Machine-learning estimates, not calculations

When mobile interstitial Cr in charge state +3 in C (diamond-cubic) is calculated with ML-predicted r2SCAN, the migration energy is 2.13 eV.
We ran ML-predicted HSE06 on I migration by the vacancy mechanism in ZnTe (F-43m) (zinc-blende, on Te's site, paired with a vacancy of Te, charge +1) and found that its migration enthalpy is 2.04 eV.
We ran ML-HSE06 on the +2 state of Au_int in anatase TiO2 and found that its migration barrier is 1.44 eV.
We ran estimated HSE06 on Sc_Si bound to a nearest-neighbour Si vacancy carrying total charge -1 in 4H-SiC and found that its migration barrier is 4.52 eV.
When Si_O + V_O complex [-2] in La2O3 (hexagonal) is calculated with estimated r2SCAN, the migration enthalpy is 2.99 eV.
We ran estimated HSE06 on I substituting O and migrating via a O vacancy with charge +3 in HfO2 (polar orthorhombic) and found that its migration barrier is 2.15 eV.
When interstitial F, q = +1 in bixbyite Sc2O3 is calculated with ML-estimated HSE06, the migration barrier is 2.67 eV.
When migration of interstitial S in ZrO2 (P21/c) (monoclinic, charge 0) is calculated with ML-predicted r2SCAN, the activation energy for migration is 1.78 eV.
We ran ML-estimated HSE06 on Au(i)(-1) in LaAlO3 (rhombohedral) and found that its rate-limiting migration barrier is 1.15 eV.
When Mn_i [+2] in zinc-blende CdTe is calculated with surrogate HSE06, the migration enthalpy is 0.58 eV.